Surrogate-model predictions

According to ML-predicted HSE, a Cu substitutional on Hf next to a La substitutional on Hf in monoclinic HfO<sub>2</sub> has a pairing energy (neutral defects, positive means attraction) of 1.47 eV. At the ML-estimated HSE level, Li on Ga's site next to Na on Ga's site in β-Ga2O3 (space group C2/m) shows a pairing energy (Fermi level in the middle of the gap, positive means attraction) of -0.25 eV.